ML-DFT (r2SCAN) predicts that Pt7Cr9Ta4 in P4/mmm has a V/N of 15.1 Å³/atom.